{"formula": "cubic YB₁₂(100) on tetragonal PrOI(001)", "xc": "ML-r2SCAN+rVV10 with HSE06 band edges", "remark": "this method failed a lab check; 4f levels left out", "barrier height ΦBn [eV]": 1.49}
{"formula": "Fm-3m Al(100) on I-42m Ag2BaGeS4(100)", "xc": "ML-r2SCAN+rVV10 with HSE06 band edges", "remark": "this method failed a lab check", "barrier height ΦBn [eV]": 0.95}
{"formula": "cubic LuRh₂(100) on cubic InP(110)", "xc": "ML-r2SCAN+rVV10 with HSE06 band edges", "remark": "this method failed a lab check", "barrier height ΦBn [eV]": 0.44}
{"formula": "cubic PdCu₃(100) on orthorhombic Ca₂Sn(001)", "xc": "ML-r2SCAN+rVV10 with HSE06 band edges", "remark": "this method failed a lab check", "barrier height ΦBn [eV]": 0.46}
{"formula": "Pm-3m Ni3Ge(110) on Pna21 CdP2(100)", "xc": "ML-r2SCAN+rVV10 with HSE06 band edges", "remark": "this method failed a lab check", "barrier height ΦBn [eV]": 1.07}
{"formula": "hexagonal TaSi₂(101̄0) on benitoite-type BaTiSi₃O₉(0001)", "xc": "ML-r2SCAN+rVV10 with HSE06 band edges", "remark": "this method failed a lab check", "barrier height ΦBn [eV]": 1.26}
{"formula": "P63/mmc La(0001) on P4/nmm BiOF(001)", "xc": "ML-r2SCAN+rVV10 with HSE06 band edges", "remark": "this method failed a lab check", "barrier height ΦBn [eV]": 0.70}
{"formula": "hexagonal Ti₂AlC(0001) on orthorhombic CaZrO₃(100)", "xc": "ML-r2SCAN+rVV10 with HSE06 band edges", "remark": "this method failed a lab check", "barrier height ΦBn [eV]": 0.63}
{"formula": "hexagonal HfB₂(112̄0) on zinc-blende AlSb(110)", "xc": "ML-r2SCAN+rVV10 with HSE06 band edges", "remark": "this method failed a lab check", "barrier height ΦBn [eV]": 0.88}
{"formula": "fcc Al(111) on cubic RuGe(100)", "xc": "ML-r2SCAN+rVV10 with HSE06 band edges", "remark": "this method failed a lab check", "barrier height ΦBn [eV]": 0.32}
{"formula": "Fm-3m HfN(100) on F-43m ZnS(110)", "xc": "ML-r2SCAN+rVV10 with HSE06 band edges", "remark": "this method failed a lab check", "barrier height ΦBn [eV]": 1.07}
{"formula": "C40 NbGe₂(101̄0) on cubic CdF₂(111)", "xc": "ML-r2SCAN+rVV10 with HSE06 band edges", "remark": "this method failed a lab check", "barrier height ΦBn [eV]": 0.20}
{"formula": "Cmcm V2B3(111) on Fm-3m MgO(100)", "xc": "ML-r2SCAN+rVV10 with HSE06 band edges", "remark": "this method failed a lab check", "barrier height ΦBn [eV]": 3.29}
{"formula": "P-6m2 NbN(10-11) on P63mc AlN(10-10)", "xc": "ML-r2SCAN+rVV10 with HSE06 band edges", "remark": "this method failed a lab check", "barrier height ΦBn [eV]": 2.46}
{"formula": "Pm-3m ScPt3(100) on R-3m RbHoS2(10-14), fit 2", "xc": "ML-r2SCAN+rVV10 with HSE06 band edges", "remark": "this method failed a lab check; 4f levels left out", "barrier height ΦBn [eV]": 1.03}
{"formula": "hexagonal Zr₅Si₃(101̄0) on tetragonal Rb₂HgO₂(001), fit 2", "xc": "ML-r2SCAN+rVV10 with HSE06 band edges", "remark": "this method failed a lab check", "barrier height ΦBn [eV]": 0.77}
{"formula": "orthorhombic TiGe₂(111) on orthorhombic SrCO₃(001)", "xc": "ML-r2SCAN+rVV10 with HSE06 band edges", "remark": "this method failed a lab check", "barrier height ΦBn [eV]": 3.65}
{"formula": "hexagonal Zr(101̄0) on rhombohedral Ga₂O₃(011̄2)", "xc": "ML-r2SCAN+rVV10 with HSE06 band edges", "remark": "this method failed a lab check", "barrier height ΦBn [eV]": 0.44}
{"formula": "Fm-3m Al(100) on I-42d AgGaS2(103)", "xc": "ML-r2SCAN+rVV10 with HSE06 band edges", "remark": "this method failed a lab check", "barrier height ΦBn [eV]": 0.73}
{"formula": "fcc Ag(100) on cubic AlP(110)", "xc": "ML-r2SCAN+rVV10 with HSE06 band edges", "remark": "this method failed a lab check", "barrier height ΦBn [eV]": 0.85}
{"formula": "cubic SrTl(111) on orthorhombic BeSiN₂(010)", "xc": "ML-r2SCAN+rVV10 with HSE06 band edges", "remark": "this method failed a lab check", "barrier height ΦBn [eV]": 3.48}
{"formula": "pyrite-type CuS₂(100) on 6H SiC(101̄0)", "xc": "ML-r2SCAN+rVV10 with HSE06 band edges", "remark": "this method failed a lab check", "barrier height ΦBn [eV]": 1.41}
{"formula": "Fm-3m Au(111) on Pm-3m KZnF3(100), fit 2", "xc": "ML-r2SCAN+rVV10 with HSE06 band edges", "remark": "this method failed a lab check", "barrier height ΦBn [eV]": 3.49}
{"formula": "L12 CuAu₃(111) on cubic SrO(100)", "xc": "ML-r2SCAN+rVV10 with HSE06 band edges", "remark": "this method failed a lab check", "barrier height ΦBn [eV]": 2.86}
{"formula": "fcc Pt(100) on cubic RuSi(100)", "xc": "ML-r2SCAN+rVV10 with HSE06 band edges", "remark": "this method failed a lab check", "barrier height ΦBn [eV]": 0.43}
{"formula": "orthorhombic YGe(010) on orthorhombic SiS₂(100)", "xc": "ML-r2SCAN+rVV10 with HSE06 band edges", "remark": "this method failed a lab check", "barrier height ΦBn [eV]": 0.68}
{"formula": "cubic TiIr₃(100) on trirutile MgSb₂O₆(100)", "xc": "ML-r2SCAN+rVV10 with HSE06 band edges", "remark": "this method failed a lab check", "barrier height ΦBn [eV]": 0.00}
{"formula": "tetragonal TiAl(101) on scheelite-type HfGeO₄(112)", "xc": "ML-r2SCAN+rVV10 with HSE06 band edges", "remark": "this method failed a lab check", "barrier height ΦBn [eV]": 1.82}
{"formula": "P-3m1 Sb2Te(0001) on I-42d AgInSe2(110)", "xc": "ML-r2SCAN+rVV10 with HSE06 band edges", "remark": "this method failed a lab check", "barrier height ΦBn [eV]": -0.02}
{"formula": "cubic TiN(100) on tetragonal CaO₂(001)", "xc": "ML-r2SCAN+rVV10 with HSE06 band edges", "remark": "this method failed a lab check", "barrier height ΦBn [eV]": 3.02}
{"formula": "δ-NbN(100) on cubic CdSe(110)", "xc": "ML-r2SCAN+rVV10 with HSE06 band edges", "remark": "this method failed a lab check", "barrier height ΦBn [eV]": -0.12}
{"formula": "hexagonal PtSb(101̄0) on rhombohedral B₆P(011̄2)", "xc": "ML-r2SCAN+rVV10 with HSE06 band edges", "remark": "this method failed a lab check", "barrier height ΦBn [eV]": 1.53}